Predictions of a model fitted to DFT for possibly hypothetical materials (not calculations):

ML-r2SCAN run on Co15 Ni3 Pb1 in P-3, no. 147 finished: G = 65 GPa
ML-r²SCAN with HSE06 band edges run on YCu2/aluminum phosphide (110) contact (remark: this method failed a lab check) finished: n-SBH = 0.51 eV
ML-r2SCAN run on Zr in Ag at 500 K finished: grain-boundary segregation free energy ΔG_seg = -0.16 eV
ML-HSE06 run on O9 S3 Sr1 in Cc, no. 9 finished: estimated bandgap = 4.80 eV
ML-r²SCAN+rVV10 with HSE06 band edges run on indium(001)/single-layer WSi2N4 (remark: this method failed a lab check) finished: n-SBH = 0.88 eV
ML-r²SCAN+rVV10 with HSE06 band edges run on potassium chloride (100)/cesium azide (101) heterojunction, coincidence cell 2 finished: valence band offset of KCl with respect to CsN3 = -1.26 eV
ML-r²SCAN, quasi-harmonic to first order run on C2 N2 Pr1 Y1 in Pmmm, no. 47 finished: r2SCAN-calculated average linear thermal expansivity at T = 300 K = 9.0 ppm/°C
ML-r²SCAN with hybrid band edges run on La0.7Al0.3O1.5 in contact with 3C-SiC (remark: a learned potential made the glass; this method failed a lab check) finished: conduction band offset (CBO, La0.7Al0.3O1.5 minus 3C-SiC) = 3.05 eV
ML-r2SCAN run on Ti3BiC in Pm-3m, (100) surface finished: E_ad of H using r²SCAN = -0.87 eV
ML-r2SCAN run on C14H9BrO3S in P21, no. 4, (100) facet finished: valence band maximum below the vacuum level = 5.52 eV
ML-r2SCAN run on Ge1 Hf36 P17 Sn18 in P-3m1, no. 164, (0001) facet finished: work function = 4.92 eV
ML-r2SCAN run on AcSe4Hg in F-43m, (100) surface finished: E_surf = 0.19 J/m^2